## CaEu$_2$Si$_4$O$_{10}$F [P2$_1$/c]
ML-r2SCAN results
CBM effective mass: 0.5 m₀

## C$_5$H$_5$O$_5$ [P2$_1$/c]
ML-r²SCAN+rVV10 results
CBM effective mass: 3 m₀